Compound  Space group  Method  Visible transmittance T_vis at a film thickness of 10 nm [%]
La3PdSr  C2/m  ML-r2SCAN meta-GGA  31
orthorhombic Ge₄V₃  Immm  ML-r2SCAN meta-GGA  21
cubic AgInMgPd  F-43m  ML-r2SCAN meta-GGA  67
NiAs3Ir4Rh4  P3  ML-r2SCAN meta-GGA  17
Y4PtAl3  Pmma  ML-r2SCAN meta-GGA  22
VWSi3  Cmcm  ML-r2SCAN meta-GGA  22
monoclinic AuPdSn₁₁  P2  ML-r2SCAN meta-GGA  12
orthorhombic Dy₂ErSe₃Si₃  Pnma  ML-r2SCAN meta-GGA  38
monoclinic Pd₂Te  C2/c  ML-r2SCAN meta-GGA  31
Ca6ScNi  R-3m  ML-r2SCAN meta-GGA  55
ScCoSi  Pnma  ML-r2SCAN meta-GGA  26
orthorhombic Ir₃RhTa₄  Pmmm  ML-r2SCAN meta-GGA  20
tetragonal Ba₃La₂Zn  P4/mmm  ML-r2SCAN meta-GGA  36
hexagonal MoP₂Pt  P6₃/mmc  ML-r2SCAN meta-GGA  22
trigonal Ag₆HfSeTe₁₀  P-31m  ML-r2SCAN+rVV10  33
cubic C₄P₁₂Sr  Im-3  ML-r2SCAN meta-GGA  46
BaZn3Br9  P6/mmm  ML-r2SCAN meta-GGA  97
orthorhombic CoIr₅Pd₆  Cmmm  ML-r2SCAN meta-GGA  14
hexagonal Cu₂Ge₇Rh₁₂  P-6  ML-r2SCAN meta-GGA  25
orthorhombic OYb₂  Pnma  ML-r2SCAN meta-GGA  42
tetragonal Ag₂Ga₄Pd₇ScSr₂  P4/nmm  ML-r2SCAN meta-GGA  35
monoclinic AlGa₆Pt₅  P2/m  ML-r2SCAN meta-GGA  29
rhombohedral Cd₂CuS₃Se  R-3m  ML-r2SCAN meta-GGA  80
monoclinic CuGe₃Nb  P2/m  ML-r2SCAN meta-GGA  15
Ca2CuSi3  P6/mmm  ML-r2SCAN meta-GGA  30
rhombohedral Co₈MoZr₃  R3m  ML-r2SCAN meta-GGA  16
tetragonal BCuIr₂Ti  P4/mmm  ML-r2SCAN meta-GGA  16
triclinic CaNi₂YZn₂  P1  ML-r2SCAN meta-GGA  28
tetragonal Bi₄Ca₄Ga  P4₂/nmc  ML-r2SCAN+rVV10  39
rhombohedral Ni₃Sc₄Si  R-3m  ML-r2SCAN meta-GGA  38
tetragonal Bi₂PbSn₂  P4/mbm  ML-r2SCAN+rVV10  13
Hf2Fe4Mo3Ir3  I4/m  ML-r2SCAN meta-GGA  15